A fitted model's guesses (not simulated directly)

ML-DFT-r2SCAN run on monoclinic Co3Ge2Y in C2/m finished: bulk elastic modulus = 128 GPa
ML-HSE06 + spin-orbit coupling run on interface of InAlSb (In fraction 0.6875) with InPSb (Sb fraction 0.375), pseudomorphic on MgSe0.25Te0.75(110) (remark: this method failed a lab check) finished: valence band step from InP0.625Sb0.375 to In0.6875Al0.3125Sb = 0.34 eV
ML-DFT-r2SCAN run on AgAlSnSe4 in I-4 finished: direction-averaged phonon thermal conductivity of the isotopically pure crystal at 300 K from the Boltzmann transport equation with r2SCAN = 2.01 W/m-K
ML-DFT-r2SCAN run on crystalline AlV–a-HfO2 interface (remark: a learned potential made the glass; this method failed a lab check) finished: Φ_m,eff = 3.71 eV
ML-r²SCAN+rVV10 run on Na(110) on LaScO3(010) (orthorhombic perovskite structure) (remark: this method failed a lab check) finished: interfacial work of separation = 1.36 J/m²
ML-DFT-r2SCAN run on rhombohedral La2O6PtZn in R3 finished: static dielectric constant ε_0 = 23.1
ML-DFT-r2SCAN run on a-Nb0.6Ti0.2Si0.2 (remark: a learned potential made the glass) finished: mass density (ρ) = 6.83 g/cc
ML-r²SCAN+U run on orthorhombic MgMoO6SiZn in Cmce finished: m_h = 6.9 m_e
ML-r²SCAN+rVV10 with HSE06 band edges run on V(110) on AlN(11−20) (wurtzite structure) finished: Schottky barrier to the conduction band = 2.45 eV
ML-HSE06 + spin-orbit coupling run on InAs0.4375P0.5625/AlSb on InAs(001) (remark: this method failed a lab check) finished: valence band step from AlSb to InAs0.4375P0.5625 = -0.38 eV
ML-r²SCAN on a learned potential's paths run on hexagonal BaGa3 in P63/mmc, gallium diffusing interstitially, path: the easiest finished: migration energy barrier = 0.24 eV
ML-DFT-r2SCAN run on cubic Be4Hg9S16Zn3 in P-43m finished: m_h = 1.04 m_e
ML-DFT-r2SCAN run on amorphous SiO2/HfO2 stack with an oxide layer whose cations are 50% neodymium and 50% scandium (remark: a learned potential made the glass; this method failed a lab check; the HfO2 is largely crystalline) finished: threshold voltage shift = -0.381 V
ML-r²SCAN+D3 run on non-crystalline Sb51Ge31Ga18 (remark: a learned potential made the glass) finished: formation energy per atom = -0.11 eV/atom
ML-DFT-r2SCAN run on TbPdTl in P-62m (remark: 4f levels left out) finished: predicted E_g = 0.00 eV
an ML model of a learned potential run on non-crystalline SrO-Al2O3-SiO2 (27 mol% SiO2 and 22.7 mol% Al2O3, balance SrO) finished: mass density (ρ) = 3.48 g/cc
ML-DD-RSH-CAM run on triclinic O10Si3SrY2 in P-1, Co_O center (remark: further charges may be stable) finished: acceptor ionization energy (0/−1) = 6.53 eV
ML-r²SCAN+rVV10 run on non-crystalline In0.79Zn0.18Ga0.03O1.41 (remark: a learned potential made the glass) finished: mass density (ρ) = 6.69 g/cc
ML-DFT-r2SCAN run on a-Ta63Al20Ti17 (remark: a learned potential made the glass) finished: mass density (ρ) = 12.08 g/cc
ML-r²SCAN+rVV10 run on monoclinic As6Ga4HMn2 in C2/m finished: formation energy = -0.29 eV/atom
ML-r²SCAN+rVV10 run on orthorhombic Ga2Hf3InP3Se18 in Pmmm finished: predicted E_g = 1.04 eV
ML-r²SCAN with HSE06 band edges run on monoclinic LaNbO4 in C2/c, Ga_La center, under the most favorable growth conditions for the defect (remark: further charges may be stable) finished: defect formation energy E^f for a mid-gap Fermi level = 2.04 eV
ML-r²SCAN+rVV10 run on orthorhombic Ca2S3Zn(110) surface in Ibam finished: E_surf = 0.62 J/m²
ML-r²SCAN with HSE06 band edges run on trigonal MnSe2Zn in P3m1, Sr_Zn center (remark: further charges may be stable) finished: E(+1/0) - E_VBM = 0.06 eV
ML-r²SCAN+rVV10 run on non-crystalline Hf0.59Al0.17La0.15Ta0.09O1.44N0.3 (remark: a learned potential made the glass) finished: mass density (ρ) = 8.16 g/cc
ML-r²SCAN+rVV10 run on Tl(0001) on BN(110) (zinc blende structure) (remark: this method failed a lab check) finished: interfacial work of separation = 0.41 J/m²
an ML model of the study of adsorption in HSE06 (starting from r²SCAN+rVV10's structures) run on monoclinic Ca8Pt2Rh(20-1) surface in Cm finished: HSE06 adsorption energy of CO = -1.44 eV
ML-r²SCAN+rVV10 with HSE06 band edges run on Pb(111) on LiAlO2(100) (γ-LiAlO2 structure) finished: Schottky barrier to the conduction band = 2.32 eV
ML-DFT-r2SCAN run on monoclinic F8Mg2Ti in C2/m finished: electron band mass = 18.4 m_e
ML-r²SCAN with HSE06 band edges run on Hf2Ga3 on GaP(001) (remark: this method failed a lab check) finished: Schottky barrier to the conduction band = 1.06 eV
ML-r²SCAN+rVV10 with HSE06 band edges run on Au(001) on AlF3(11−20) (rhombohedral trifluoride type) finished: Schottky barrier to the conduction band = 1.99 eV
ML-RPBE run on orthorhombic PdSbSe(010) surface in Pbam finished: E_vac − E_F = 4.88 eV